compound, space group, system, functional, remark, result
Zr3YBr4, No. 221, (210) facet, ML-RPBE, -, CO adsorption energy (RPBE) -1.61 eV
Na7VO6, P42/nnm, (113) surface, ML-DFT-r2SCAN, -, IP 2.93 eV
"B2 LiTl(111)/fcc Cu(110), lattice match 3", -, -, ML-r2SCAN+rVV10, this method failed a lab check, interface separation energy 2.06 J/m^2
TiCrO5, No. 85, "one titanium and one chromium atom with their lattice sites swapped, charge: 0", ML-r2SCAN+U+rVV10, -, defect formation energy E_form of a closely spaced antisite pair 1.24 eV
a-SiO2/a-HfO2 interface with Ba–La oxide interlayer (cation ratio 50:50), -, -, ML-DFT-r2SCAN, a learned potential made the glass; this method failed a lab check; the HfO2 is largely crystalline, ΔV_th -1.063 V
TcAgTlBr6, No. 149, -, ML-r2SCAN+rVV10, -, formation energy from the elements -0.59 eV per atom
cubic ScPtSb(110) on top of cubic LiBr(110), -, -, ML-r2SCAN+rVV10 with HSE06 band edges, -, valence band offset ΔE_v (positive if lower in LiBr) 4.12 eV
Ga6MnTh2, No. 225, -, ML-DFT-r2SCAN, -, bulk modulus 94 GPa